Calculated results with some random noise added

YOF [R-3m], Ti interstitial [+2], rhombohedral, unpaired electrons: 2 | approximate HSE06 (remark: 1 of the search's elastic bands or relaxations gave no result, which could hide a lower path; r2SCAN's barrier changed by +0.44 eV from the smaller supercell to the larger, so it may not be converged in the cell's size; In r2SCAN the search met a form with two or more host atoms on other elements' sites, 3.8 eV under the path's top) | migration barrier (within the (0 0 1) plane) 4.47 eV
ZrSiO4 [I41/amd], Br_int in charge state +1, zircon-type | approximate r2SCAN | rate-limiting migration barrier (along [0 0 1]) 0.51 eV